# ML estimates for known or invented materials

ML-r2SCAN+rVV10 with HSE06 band edges gives monolayer BiOBr on Cu(100) (remark: this method failed a lab check) an n-type barrier height of -0.51 eV.
ML-r2SCAN predicts that Cs3Nb3Al2 in #143 has a shear modulus G of 7.2 GPa.
ML-r2SCAN predicts that Sr3Ge2As4O15 in #30 has an average electron effective mass of 1.12 m₀.
ML-r2SCAN+U and HSE06 predicts that AgNiF5 in #15 has a total (electronic + ionic) dielectric constant of 6.8.
ML-HSE06 gives Mn3Sb2O4Cl4 in #64 an ε_∞ of 3.67.
ML-r2SCAN gives Si0.72Al0.22Zr0.06O1.89 glass (remark: a learned potential made the glass) an ε_s of 4.85.
ML-DD-RSH-CAM predicts that Al on Zr's site in Ba3Zr2O7 in I4/mmm (remark: further charges may be stable) has a donor level (+1/0) above E_v of 1.63 eV.
ML-r2SCAN predicts that the (11-22) surface plane of Hf5Sn3C in #193 has an E_vac − E_F of 3.92 eV.
ML-r2SCAN and r2SCAN+rVV10 gives RbThTe2Br in P21/m a total (electronic + ionic) dielectric constant of 9.7.
ML-r2SCAN+rVV10 gives Ba2SnGeTe4 in #65 a bulk modulus B_0 of 38.2 GPa.
ML-r2SCAN+rVV10 with HSE06 band edges gives a film of ZrTe2(0001) (P-3m1) on HfO2(10-1) (P21/c), coincidence cell 2 (remark: this method failed a lab check) an n-type barrier height of 3.41 eV.
ML-r2SCAN predicts that a NbNi3 contact to Si(111) has an interfacial energy of -0.17 J/m^2.
ML-r2SCAN+rVV10 gives the (100) surface plane of Ag2Hg2SiTeS4 in #4 a surface energy of 0.30 J/m^2.
ML-r2SCAN predicts that BaIrSn2 in #63 (remark: without LO-TO splitting) has a top zone-centre optical mode of 176 cm⁻¹.
ML-GW (G0W0 from r2SCAN) predicts that NaMgGaO3 in #20 has a predicted VBM–CBM gap of 5.82 eV.
ML-r2SCAN gives the (011) surface plane of HoNi5Si3 in #62 an E_vac − E_F of 3.89 eV.
ML-r2SCAN with HSE06 band edges gives Sr on La's site in SrLaO2Br in Cmcm (in the growth that favours it most) (remark: further charges may be stable) an energy of defect formation with the Fermi level at the gap centre of 0.04 eV.
ML-r2SCAN+rVV10 predicts that CaSn4Te5 in #56 has a valence-band hole effective mass of 0.150 m₀.
ML-r2SCAN gives the (101) surface plane of RbHgF3 in #140 (from the bulk band edges) an ionization potential of 6.04 eV.
ML-r2SCAN predicts that Hf5Ga3 on BP(001) has an interfacial energy of 0.77 J/m^2.
ML-r2SCAN predicts that one actinium and one copper atom with their lattice sites swapped in AcCu3 in #62 (charge: 0) has a site-exchange energy for two neighboring atoms of 2.78 eV.
ML-r2SCAN+rVV10 with HSE06 band edges predicts that monolayer TiS3 on TiC(100) (remark: this method failed a lab check) has an n-type barrier height of 0.24 eV.
ML-r2SCAN predicts that K2CdSnO4 in #5 has a shear modulus G of 16.3 GPa.
ML-r2SCAN with hybrid band edges gives the a-Pd0.6Ti0.4O1.22N0.52/GaN interface (remark: a learned potential made the glass; this method failed a lab check) a ΔE_c (barrier for electrons) of 0.10 eV.
ML-r2SCAN gives a-SiO2 covered by Bi3Co (remark: a learned potential made the glass) a W_sep (unrelaxed) of 0.04 J/m^2.
ML-HSE06 predicts that N(Sc) in GaScN2 in #26 (remark: further charges may be stable) has a donor level (+1/0) above E_v of 1.60 eV.
ML-r2SCAN+rVV10 gives Hf0.87Ga0.13O1.94 glass (remark: a learned potential made the glass) a material density of 9.06 g/cm^3.
ML-r2SCAN with HSE06's shift predicts that amorphous Zn70W18Si12 oxide (remark: a learned potential made the glass; this method failed a lab check) has a predicted optical gap E_opt from Tauc extrapolation of 3.83 eV.
ML-r2SCAN predicts that Hf7TiZn6Co2Au5 in I4/mmm has a plasma frequency of 2.64 eV.
ML-r2SCAN+U and HSE06 gives Mg2CrC4 in #14 a total (electronic + ionic) dielectric constant of 16.6.
ML-r2SCAN predicts that WMo6 in I4/mmm has a plasma frequency of 7.74 eV.
ML-r2SCAN+rVV10 with HSE06 band edges predicts that Zn(0001) on ScPO4(100) (zircon structure) has an n-type barrier height of 1.70 eV.